Surrogate-model predictions

Ge, substitutional B dopant paired with a Co interstitial | ML-estimated HSE06 | binding energy Eb (Fermi level in the middle of the gap, isolated defects minus complex): 0.39 eV
anatase TiO2 in I4_1/amd, No. 141, Be interstitial paired with a Cr interstitial | estimated HSE06 (remark: shallow levels aren't counted) | (3+/4+) level relative to the valence band maximum: 2.59 eV
β-Ga2O3 in C2/m, No. 12, Se dopant on an O site paired with a Ta dopant on a Ga site | ML-predicted HSE06 | binding energy Eb (Fermi level at the host's own trapped hole's level, isolated defects minus complex): -2.04 eV
Al2O3 in R-3c, I migration by the vacancy mechanism, corundum, on O's site, paired with a vacancy of O, charge +3 | ML-r2SCAN | migration barrier: 3.48 eV